| Compound | Space group | System | Theory | Remark | Result |
|---|---|---|---|---|---|
| DyTi$_6$SnGe$_2$IrC$_4$ | P4/nmm | (100) slab | ML-r²SCAN | - | DFT-r2SCAN adsorption energy of atomic oxygen -2.00 eV |
| Ti$_5$TaC$_3$ | P-3m1 | (0001) slab | an ML model of the study of adsorption in HSE06 (starting from r²SCAN's structures) | - | H adsorption energy (HSE06) -1.50 eV |
| La$_2$Ti$_{24}$O$_5$ | P3 | - | ML-r²SCAN | - | shear modulus G 61 GPa |
| PtB2S4O16 | P-1 | - | ML-r²SCAN+rVV10 | - | electron effective mass 18.8 mₑ |
| crystalline Lu$_3$BaN$_4$ deposited on a-ZrO$_2$ | - | - | ML-r²SCAN | a learned potential made the glass | ideal work of separation with unrelaxed surfaces 3.16 J m-2 |
| VS$_2$–1L-MoTe$_2$ interface | - | - | ML-r²SCAN+rVV10 | - | work of separation without relaxation 0.35 J m-2 |
| Si$_{0.66}$Al$_{0.22}$Y$_{0.12}$O$_x$N$_y$ glass (N/(N+O) = 0.39) | - | - | an ML model of a learned potential | - | dens. 3.08 g/cm^3 |
| amorphous La49Ta34Si17 oxide | - | - | ML-r²SCAN | a learned potential made the glass | per-atom formation energy -3.35 eV/atom |
| BaPd5Cu4 | P4/mmm | - | ML-r²SCAN | - | estimated electronic band gap 0.00 eV |
| Bi3Al5O12 | Ia-3d | La on Al's site | ML-r²SCAN with HSE06 band edges | further charges may be stable | ε(+1/0) − E$_v$ 0.86 eV |
| a-Zr$_{0.9}$Sc$_{0.1}$O$_{1.95}$ on 4H-SiC | - | - | ML-r²SCAN with hybrid band edges | a learned potential made the glass; this method failed a lab check | electron barrier height 0.32 eV |
| In$_x$Ga$_{1-x}$As (x = 0.625)/AlAs$_{1-x}$Sb$_x$ (x = 0.6875) heterojunction on AlAs$_{0.6875}$Sb$_{0.3125}$(001) | - | - | ML-HSE06 with spin–orbit coupling | this method failed a lab check | conduction band step from In$_{0.625}$Ga$_{0.375}$As to AlAs$_{0.3125}$Sb$_{0.6875}$ 0.86 eV |